Estimates, from a fitted model

For each compound: ML-estimated total thermal conductivity [W/(m K)]; ML-estimated average volume per atom [Å³]; ML-estimated melting point [kelvin]; ML-estimated characteristic Debye temperature [K]; ML-estimated volume modulus [gigapascals]
Tl5Bi3O12 | 1.30 15.05 1200 230 89
Ba5Na2S3O15 | 1.68 14.64 1500 350 66
BeSiP2 (I-42d) | 61 16.52 2000 660 105
ZnC2O4 | 2.96 10.40 920 460 60
AgAlGeSe4 | 0.71 24.6 1000 210 38.1
Nb2PdS6 | 13.0 18.96 1400 270 51
ZnSnP0.53As1.47 | 2.87 24.4 1100 290 64
Mn0.27Zn0.73Te | 3.82 28.9 1300 210 43.8
Zn3Cr2I7 | 0.82 34.1 740 130 17.1
La6WO12 | 2.16 15.75 2300 370 127
RbAg5Te3 | 0.193 26.7 1000 140 34.6
Li0.8Ag0.2HoSe2 | 1.14 23.2 1500 230 50
Ba0.46Sr0.54Pb3 | 11.4 32.0 980 130 35.3
Cu0.55In0.05Pb0.08Sn0.32 | 35.9 17.72 870 250 84
LiLaSeO | 3.43 18.88 1700 310 65
Zn6Ni16Ge7 | 18.7 12.34 1200 360 156
Co2O3 | 17.2 8.95 1800 620 236
Ce2MgAs24Ru8Pt3 | 2.49 17.97 1400 330 129
Na24GdAgGe3S20 | 1.18 22.6 1100 280 31.5
Sr8SnW3O19 | 1.34 14.13 2000 390 108
Sm3Fe5O12 | 4.81 12.23 1800 500 157
AgScS2 (I-42d) | 1.29 19.86 1500 260 70
Bi3P3Br2O11 | 1.55 15.24 1100 280 57
In2Cd8Se | 22.5 23.5 610 160 46.5
CaSe3 | 1.30 25.0 1000 230 36.0
Fe3Sn2F17 | 3.44 13.66 890 340 19.4
InTe2 (P-3m1) | 2.85 31.7 870 160 29.9
BaC4 | 25.9 15.71 2100 310 67
GeH18Au2C6F4 | 1.44 10.32 310 200 10.9
Pr6Mn2P4O21 | 2.38 12.85 1800 440 125
Si2Zn3S6 | 2.92 20.6 1200 300 43.7
MgZrSeO | 4.04 15.34 2000 400 118